Values estimated by a neural network for real and hypothetical materials (not simulated directly):

crystal & theory & remark & result \\
\hline
In0.1875Al0.125Ga0.6875As/InAs0.1875P0.8125 on In0.4375Ga0.5625As(001) & ML-HSE06+SOC & this method failed a lab check & conduction-band offset (InAs₀.₁₈₇₅P₀.₈₁₂₅ minus In₀.₁₈₇₅Al₀.₁₂₅Ga₀.₆₈₇₅As) -0.04 eV \\
junction between In₀.₁₈₇₅Al₀.₃₇₅Ga₀.₄₃₇₅N and Ga₀.₀₆₂₅Al₀.₉₃₇₅N, coherently strained to (0001)-oriented AlN & ML-HSE06+SOC & this method failed a lab check & conduction-band offset (Al₀.₉₃₇₅Ga₀.₀₆₂₅N minus In₀.₁₈₇₅Al₀.₃₇₅Ga₀.₄₃₇₅N) 1.49 eV \\
InAs0.375P0.625/GaP0.5625Sb0.4375 on InP(001) & ML-HSE06+SOC & this method failed a lab check & conduction-band offset (GaP₀.₅₆₂₅Sb₀.₄₃₇₅ minus InAs₀.₃₇₅P₀.₆₂₅) 0.54 eV \\
junction between In₀.₂₅Al₀.₅₆₂₅Ga₀.₁₈₇₅As₀.₃₁₂₅Sb₀.₆₈₇₅ and In₀.₅₆₂₅Al₀.₁₂₅Ga₀.₃₁₂₅As₀.₈₇₅Sb₀.₁₂₅, coherently strained to (001)-oriented GaSb & ML-HSE06+SOC & this method failed a lab check & conduction-band offset (In₀.₅₆₂₅Al₀.₁₂₅Ga₀.₃₁₂₅As₀.₈₇₅Sb₀.₁₂₅ minus In₀.₂₅Al₀.₅₆₂₅Ga₀.₁₈₇₅As₀.₃₁₂₅Sb₀.₆₈₇₅) -0.89 eV \\
In0.25Ga0.75As/In0.125Al0.875P0.75Sb0.25 on InP(001) & ML-HSE06+SOC & this method failed a lab check & conduction-band offset (In₀.₁₂₅Al₀.₈₇₅P₀.₇₅Sb₀.₂₅ minus In₀.₂₅Ga₀.₇₅As) 0.42 eV \\
junction between In₀.₃₇₅Ga₀.₆₂₅As₀.₄₃₇₅Sb₀.₅₆₂₅ and Al₀.₃₁₂₅Ga₀.₆₈₇₅As₀.₆₂₅Sb₀.₃₇₅, coherently strained to (110)-oriented GaSb & ML-HSE06+SOC & this method failed a lab check & conduction-band offset (Al₀.₃₁₂₅Ga₀.₆₈₇₅As₀.₆₂₅Sb₀.₃₇₅ minus In₀.₃₇₅Ga₀.₆₂₅As₀.₄₃₇₅Sb₀.₅₆₂₅) 0.06 eV \\
junction between Mg₀.₂₅Zn₀.₇₅Se and GaSb₀.₃₇₅P₀.₆₂₅, coherently strained to (110)-oriented Si₀.₂₅Ge₀.₇₅ & ML-HSE06+SOC & this method failed a lab check & conduction-band offset (GaP₀.₆₂₅Sb₀.₃₇₅ minus Zn₀.₇₅Mg₀.₂₅Se) 0.09 eV \\
junction between In₀.₁₈₇₅Al₀.₁₂₅Ga₀.₆₈₇₅As₀.₅P₀.₅ and Zn₀.₃₁₂₅Cd₀.₄₃₇₅Mg₀.₂₅S, coherently strained to (110)-oriented In₀.₁₂₅Al₀.₈₇₅As & ML-HSE06+SOC & this method failed a lab check & conduction-band offset (Zn₀.₃₁₂₅Cd₀.₄₃₇₅Mg₀.₂₅S minus In₀.₁₈₇₅Al₀.₁₂₅Ga₀.₆₈₇₅As₀.₅P₀.₅) -0.23 eV \\
Ge/In0.4375Ga0.5625As0.4375P0.5625 on GaAs(110) & ML-HSE06+SOC & this method failed a lab check & conduction-band offset (In₀.₄₃₇₅Ga₀.₅₆₂₅As₀.₄₃₇₅P₀.₅₆₂₅ minus Ge) 0.04 eV \\
junction between Ge and Ga₀.₈₁₂₅In₀.₁₈₇₅P, coherently strained to (001)-oriented Si₀.₅Ge₀.₅ & ML-HSE06+SOC & this method failed a lab check & conduction-band offset (In₀.₁₈₇₅Ga₀.₈₁₂₅P minus Ge) 0.11 eV \\
GaN/In0.0625Al0.9375N on GaN(10−10) & ML-HSE06+SOC & this method failed a lab check & conduction-band offset (In₀.₀₆₂₅Al₀.₉₃₇₅N minus GaN) 0.81 eV \\
junction between Ga₀.₅₆₂₅In₀.₄₃₇₅P and GaP, coherently strained to (001)-oriented GaP₀.₆₂₅Sb₀.₃₇₅ & ML-HSE06+SOC & this method failed a lab check & conduction-band offset (GaP minus In₀.₄₃₇₅Ga₀.₅₆₂₅P) -0.19 eV \\